Within ML-r2SCAN, an IrSr/HfO2 gate stack (remark: a learned potential made the glass; this method failed a lab check) is found to have an EWF of 3.33 eV.
Sr3Pd on amorphous SiO2 was studied in ML-r2SCAN (remark: a learned potential made the glass; this method failed a lab check), where its EWF equals 2.85 eV.
Within ML-r2SCAN, crystalline ScTa on amorphous ZrO2 (remark: a learned potential made the glass; this method failed a lab check) is found to have an EWF of 3.55 eV.
Within ML-r2SCAN, an InTa/SiO2 gate stack (remark: a learned potential made the glass; this method failed a lab check) is found to have an EWF of 4.16 eV.
an Al3Hf/HfSiO4 gate stack, with 4.5 interfacial O atoms per nm² was studied in ML-r2SCAN (remark: a learned potential made the glass; this method failed a lab check), where its EWF equals 3.86 eV.
Within ML-r2SCAN, a crystalline Hf3Ta/HfSiO4 gate stack, with 7 interfacial O atoms per nm² (remark: a learned potential made the glass; this method failed a lab check) is found to have an EWF of 3.89 eV.
Within ML-r2SCAN, a W3In/Al2O3 gate stack (remark: a learned potential made the glass; this method failed a lab check) is found to have an EWF of 4.17 eV.
Within ML-r2SCAN, a largely disordered BeIr/HfO2 gate stack (remark: a learned potential made the glass; this method failed a lab check) is found to have an EWF of 4.34 eV.
Within ML-r2SCAN, crystalline Hf3TiC4 on amorphous ZrO2 (remark: a learned potential made the glass; this method failed a lab check) is found to have an EWF of 4.57 eV.
a Rh3Ti/HfSiO4 gate stack was studied in ML-r2SCAN (remark: a learned potential made the glass; this method failed a lab check), where its EWF equals 4.63 eV.
a MgSi/HfO2 gate stack was studied in ML-r2SCAN (remark: a learned potential made the glass; this method failed a lab check), where its EWF equals 3.33 eV.
a Tc3Ni/ZrO2 gate stack was studied in ML-r2SCAN (remark: a learned potential made the glass; this method failed a lab check), where its EWF equals 4.30 eV.
a crystalline RuTa/ZrO2 gate stack, with 2 interfacial O atoms per nm² was studied in ML-r2SCAN (remark: a learned potential made the glass; this method failed a lab check), where its EWF equals 4.03 eV.
a RuBe/ZrO2 gate stack was studied in ML-r2SCAN (remark: a learned potential made the glass; this method failed a lab check), where its EWF equals 4.19 eV.
a BaSb/HfO2 gate stack was studied in ML-r2SCAN (remark: a learned potential made the glass; this method failed a lab check), where its EWF equals 3.43 eV.
a Ta3Ir/SiO2 gate stack was studied in ML-r2SCAN (remark: a learned potential made the glass; this method failed a lab check), where its EWF equals 4.06 eV.
Within ML-r2SCAN, a Sc3Tl/Al2O3 gate stack (remark: a learned potential made the glass; this method failed a lab check) is found to have an EWF of 3.47 eV.
an AuRe/Al2O3 gate stack was studied in ML-r2SCAN (remark: a learned potential made the glass; this method failed a lab check), where its EWF equals 4.68 eV.
a Sr3Ti/ZrO2 gate stack was studied in ML-r2SCAN (remark: a learned potential made the glass; this method failed a lab check), where its EWF equals 3.55 eV.
a Ti3Mg/Al2O3 gate stack, with 7 interfacial O atoms per nm² was studied in ML-r2SCAN (remark: a learned potential made the glass; this method failed a lab check), where its EWF equals 3.36 eV.
Within ML-r2SCAN, Pt3Sr on amorphous Al2O3 (remark: a learned potential made the glass; this method failed a lab check) is found to have an EWF of 3.78 eV.
a crystalline Ni3Ti/ZrO2 gate stack was studied in ML-r2SCAN (remark: a learned potential made the glass; this method failed a lab check), where its EWF equals 3.95 eV.
a crystalline TcAlC2/Al2O3 gate stack, with 2 interfacial O atoms per nm² was studied in ML-r2SCAN (remark: a learned potential made the glass; this method failed a lab check), where its EWF equals 3.88 eV.
Within ML-r2SCAN, an Ir3Co/ZrO2 gate stack (remark: a learned potential made the glass; this method failed a lab check) is found to have an EWF of 4.79 eV.
Within ML-r2SCAN, a Zn3Pt/Al2O3 gate stack (remark: a learned potential made the glass; this method failed a lab check) is found to have an EWF of 3.91 eV.
Ga3Ba on amorphous ZrO2 was studied in ML-r2SCAN (remark: a learned potential made the glass; this method failed a lab check), where its EWF equals 3.55 eV.
Within ML-r2SCAN, an IrV/HfO2 gate stack (remark: a learned potential made the glass; this method failed a lab check) is found to have an EWF of 4.17 eV.
Within ML-r2SCAN, an Y/ZrO2 gate stack (remark: a learned potential made the glass; this method failed a lab check) is found to have an EWF of 3.58 eV.
crystalline Pd on amorphous Al2O3 with 7 O/nm² between them was studied in ML-r2SCAN (remark: a learned potential made the glass; this method failed a lab check), where its EWF equals 6.49 eV.
a crystalline Nb3Mo/HfO2 gate stack was studied in ML-r2SCAN (remark: a learned potential made the glass; this method failed a lab check), where its EWF equals 3.82 eV.
Within ML-r2SCAN, a crystalline MoNi/HfO2 gate stack (remark: a learned potential made the glass; this method failed a lab check) is found to have an EWF of 4.24 eV.
Within ML-r2SCAN, a Ni3Pt/Al2O3 gate stack (remark: a learned potential made the glass; this method failed a lab check) is found to have an EWF of 4.69 eV.